RbNbOBr4 (C2)
functional: ML-DD-r²SCANH with spin-orbit coupling
predicted band gap: 3.63 eV